Estimates for ideal, clean interfaces

surrogate r²SCAN+rVV10 gives the tetragonal CdAs2(100)/orthorhombic FeP2(010) interface a work of separation of 1.03 J/m².
surrogate r²SCAN+rVV10 predicts that the tetragonal ZrH2(101)/cubic Mg3NF3(100) interface (remark: this method failed a lab check: work of separation) has a work of separation of 1.13 J/m².
surrogate r²SCAN+rVV10 predicts that I4/mcm Pt3Ge(101) on Im-3m Mo(110) has a work of separation of 4.61 J/m².
surrogate r²SCAN+rVV10 predicts that the hexagonal Pt2B(0001)/hcp Tl(10-11) interface has a work of separation of 2.4 J/m².
surrogate r²SCAN+rVV10 predicts that the orthorhombic CaTiO3(100)/cubic InAs(110) interface has a work of separation of 0.44 J/m².
surrogate r²SCAN+rVV10 gives the monoclinic MoO2(10-1)/monoclinic Sr2B2O5(101) interface (remark: this method failed a lab check: work of separation) a work of separation of 0.66 J/m².
surrogate r²SCAN+rVV10 predicts that Pm-3m HoHg(100) on F-43m BN(110) (remark: this method failed a lab check: work of separation) has a work of separation of 2.22 J/m².
surrogate r²SCAN+rVV10 predicts that I4/mmm Bi2O2Se(101) on R-3m CdCl2(0001) has a work of separation of 0.26 J/m².
surrogate r²SCAN+rVV10 gives the cubic HfC(100)/tetragonal InGaSb2(100) [zincblende (110)] interface (remark: this method failed a lab check: work of separation) a work of separation of 0.96 J/m².
surrogate r²SCAN+rVV10 gives the tetragonal Mo3B2(100)/rutile IrO2(100) interface a work of separation of 4.18 J/m².
surrogate r²SCAN+rVV10 predicts that the cubic CdF2(110)/cubic Tl2PtCl6(110) interface has a work of separation of 0.33 J/m².
surrogate r²SCAN+rVV10 predicts that the hexagonal Ru(10-11)/orthorhombic Mo2C(111) interface has a work of separation of 4.84 J/m².
surrogate r²SCAN+rVV10 gives the orthorhombic SrGa2Te4(010)/tetragonal AgInSe2(101) interface a work of separation of 0.4 J/m².
surrogate r²SCAN+rVV10 gives P3221 SiO2(10-10) on P21/c Sr2B2O5(101) a work of separation of 0.95 J/m².
surrogate r²SCAN+rVV10 predicts that the fcc Cu(100)/antiperovskite Ti3AlN(110) interface has a work of separation of 3.7 J/m².
surrogate r²SCAN+rVV10 predicts that the cubic Mo3Si(100)/cubic ThN(100) interface has a work of separation of 2.68 J/m².